Machine-learning estimates, not calculations

With ML-r2SCAN+rVV10, we obtain for the hexagonal Hf(0001)/wurtzite CuI(10-10) interface (remark: this method failed a lab check: work of separation) a work of separation (WoS) of 2.15 J m-2.
With ML-r2SCAN+rVV10, we obtain for I4/mmm Pt2Si(101) on Im-3m Li(100) a work of separation (WoS) of 2.77 J m-2.
With ML-r2SCAN+rVV10, we obtain for Fd-3m LiZn(100) on Fd-3m YNi2(111) a work of separation (WoS) of 2.24 J m-2.
With ML-r2SCAN+rVV10, we obtain for the D88 Ti5Si3(10-10)/tetragonal Ti5Te4(100) interface a work of separation (WoS) of 1.72 J m-2.
Calculations on P6/mmm ZrB2(0001) on Pnma CsPbBr3(010) with ML-r2SCAN+rVV10 (remark: this method failed a lab check: work of separation) yield a work of separation (WoS) of 1.99 J m-2.
Calculations on the cubic ScSb(100)/orthorhombic La2TiO5(100) interface with ML-r2SCAN+rVV10 (remark: this method failed a lab check: work of separation) yield a work of separation (WoS) of 1.31 J m-2.
With ML-r2SCAN+rVV10, we obtain for I-42m Cu2CdSnTe4(001) on I4/mmm Sr3Ti2O7(001) a work of separation (WoS) of 0.51 J m-2.
Calculations on the cubic LaRh2(110)/hexagonal TaB2(10-11) interface with ML-r2SCAN+rVV10 yield a work of separation (WoS) of 3.3 J m-2.
With ML-r2SCAN+rVV10, we obtain for W(110)/BaO-terminated BaZrO3(001) (cubic perovskite type) (remark: this method failed a lab check: a work of adhesion's change between two substrates) an interfacial cleavage energy of 1.04 J m-2.
With ML-r2SCAN+rVV10, we obtain for CuAu(101) on VN(110) (rock salt structure) (remark: this method has passed no lab check, and failed one on pairs that react) an interfacial cleavage energy of 2.25 J m-2.
With ML-r2SCAN+rVV10, we obtain for the L12 VRh3(111)/hexagonal Ti(0001) interface a work of separation (WoS) of 5.41 J m-2.
Calculations on P63/mmc Dy(10-10) on R-3m SrZrN2(10-14) with ML-r2SCAN+rVV10 (remark: this method failed a lab check: work of separation) yield a work of separation (WoS) of 1.58 J m-2.
Calculations on the cubic TiIr3(100)/hexagonal WS2(0001) interface with ML-r2SCAN+rVV10 (remark: this method failed a lab check: work of separation) yield a work of separation (WoS) of 1.78 J m-2.
Calculations on the tetragonal V3B2(110)/NaCl-type ErAs(100) interface with ML-r2SCAN+rVV10 yield a work of separation (WoS) of 2.73 J m-2.
With ML-r2SCAN+rVV10, we obtain for the rhombohedral HgIn(10-14)/orthorhombic Sr2In2O5(100) interface (remark: this method failed a lab check: work of separation) a work of separation (WoS) of 1.95 J m-2.
Calculations on P6322 Ni3N(11-21) on Fm-3m Au(111) with ML-r2SCAN+rVV10 yield a work of separation (WoS) of 2.88 J m-2.
With ML-r2SCAN+rVV10, we obtain for Pm-3m ZrRu(100) on R-3c AlF3(01-12) (remark: this method failed a lab check: work of separation) a work of separation (WoS) of 1.31 J m-2.
Calculations on the L12 VRh3(100)/cubic SrTiO3(110) interface with ML-r2SCAN+rVV10 (remark: this method failed a lab check: work of separation) yield a work of separation (WoS) of 2.07 J m-2.
With ML-r2SCAN+rVV10, we obtain for Fm-3m YH2(111) on Ibam Ti6Ge5(011) a work of separation (WoS) of 1.87 J m-2.
With ML-r2SCAN+rVV10, we obtain for the monoclinic HfSe3(101)/orthorhombic Na2PtO2(001) interface a work of separation (WoS) of 0.46 J m-2.
Calculations on Pca21 CoAsS(010) on R-3m NaLuS2(10-14) with ML-r2SCAN+rVV10 yield a work of separation (WoS) of 0.81 J m-2.
With ML-r2SCAN+rVV10, we obtain for I41/a CaWO4(112) on P3221 CaIr2P2(10-10) a work of separation (WoS) of 1.1 J m-2.
With ML-r2SCAN+rVV10, we obtain for I4/mmm Ba2SnO4(001) on I4/mmm Ca4As2O(001) a work of separation (WoS) of 0.69 J m-2.
With ML-r2SCAN+rVV10, we obtain for the orthorhombic LaScO3(001)/cubic ZnGa2O4(110) interface a work of separation (WoS) of 2.66 J m-2.